ML estimates for possibly hypothetical materials (not simulated directly).

Task: estimate the ML-DFT-r2SCAN result for Pd12In3Al (P4/mmm).
Answer: lowest plasma frequency 4.4 eV

Task: estimate the ML-r2SCAN+rVV10 result for ZnGaSnTe5Se (R-3m).
Answer: lowest plasma frequency 1.8 eV

Q: What does ML-DFT-r2SCAN give for Mn17NiTa9V9 (P21/m)?
A: The lowest plasma frequency is 1.9 eV.

Q: What does ML-DFT-r2SCAN give for Ti6Mn5Co (Immm)?
A: The lowest plasma frequency is 4.1 eV.

Q: What does ML-DFT-r2SCAN give for HfIr2LaTa (I-4m2)?
A: The lowest plasma frequency is 3.4 eV.

Q: What does ML-DFT-r2SCAN give for AuMn8Sn2 (C2/m)?
A: The lowest plasma frequency is 1.9 eV.

Q: What does ML-DFT-r2SCAN give for Sc3W3Zn2 (Cmcm)?
A: The lowest plasma frequency is 2.0 eV.

Task: estimate the ML-DFT-r2SCAN result for Ag6Ge2Rh (C2/m).
Answer: lowest plasma frequency 4.5 eV

Q: What does ML-DFT-r2SCAN give for AuSc6Zn3 (P21/m)?
A: The lowest plasma frequency is 1.2 eV.

Q: What does ML-DFT-r2SCAN give for ZrNiRhAl (I-4m2)?
A: The lowest plasma frequency is 1.7 eV.

Q: What does ML-DFT-r2SCAN give for Au2Ga2Zn3 (Immm)?
A: The lowest plasma frequency is 6.6 eV.

Task: estimate the ML-DFT-r2SCAN result for Au2Cu2Zn (P4/mbm).
Answer: lowest plasma frequency 6.6 eV

Q: What does ML-DFT-r2SCAN give for Lu4Si6Y5 (P3m1)?
A: The lowest plasma frequency is 1.2 eV.

Q: What does ML-DFT-r2SCAN give for AlLa2Zn (Cmcm)?
A: The lowest plasma frequency is 2.3 eV.

Q: What does ML-DFT-r2SCAN give for FeNb6Pt (I4/mmm)?
A: The lowest plasma frequency is 3.2 eV.

Task: estimate the ML-DFT-r2SCAN result for Al6Fe3Rh8Ru4Zn3 (R-3).
Answer: lowest plasma frequency 3.2 eV

Task: estimate the ML-DFT-r2SCAN result for Co4Rh5Si (P6mm).
Answer: lowest plasma frequency 3.0 eV

Task: estimate the ML-DFT-r2SCAN result for Hf3MgPd9Rh3Au8 (P1).
Answer: lowest plasma frequency 2.7 eV

Task: estimate the ML-DFT-r2SCAN result for AgPdSb2Sr (P4/mmm).
Answer: lowest plasma frequency 3.5 eV

Q: What does ML-DFT-r2SCAN give for CuPd15V4 (P4/mmm)?
A: The lowest plasma frequency is 1.7 eV.

Task: estimate the ML-DFT-r2SCAN result for Ca2FeZnP (P4/mmm).
Answer: lowest plasma frequency 1.9 eV

Task: estimate the ML-DFT-r2SCAN result for LaYNi2 (P4/mmm).
Answer: lowest plasma frequency 4.9 eV

Q: What does ML-DFT-r2SCAN give for Ta4Fe5In (P4/mmm)?
A: The lowest plasma frequency is 1.3 eV.

Task: estimate the ML-DFT-r2SCAN result for BaAu3Sn4 (P4/mmm).
Answer: lowest plasma frequency 3.0 eV

Task: estimate the ML-DFT-r2SCAN result for Co6Al (P4/nbm).
Answer: lowest plasma frequency 5.0 eV

Task: estimate the ML-r2SCAN+rVV10 result for Cd6La8Nb3S20 (P4mm).
Answer: lowest plasma frequency 0.0 eV

Task: estimate the ML-DFT-r2SCAN result for CoGeNi3 (R-3m).
Answer: lowest plasma frequency 3.4 eV

Q: What does ML-DFT-r2SCAN give for Cu5Hf (Cmmm)?
A: The lowest plasma frequency is 4.6 eV.

Task: estimate the ML-r2SCAN+rVV10 result for Sc3Sn2Te10Y9 (C2/m).
Answer: lowest plasma frequency 3.1 eV

Q: What does ML-DFT-r2SCAN give for Ba4GaSc3 (P4/mmm)?
A: The lowest plasma frequency is 0.9 eV.

Task: estimate the ML-DFT-r2SCAN result for P4Zn (I4/mmm).
Answer: lowest plasma frequency 1.4 eV

Task: estimate the ML-DFT-r2SCAN result for Mg5Zn3 (Cmmm).
Answer: lowest plasma frequency 7.2 eV